Estimates for ideal, clean interfaces

## tetragonal Mo3B2 (100)/zinc-blende ZnTe (110)
ML-r2SCAN+rVV10 results
remark: this method failed a lab check: work of separation
work of separation: 2.2 J/m²

## R32 Ni3Se2(10-11) on C2/m Al2O3(100)
ML-r2SCAN+rVV10 results
remark: this method failed a lab check: work of separation
work of separation: 0.4 J/m²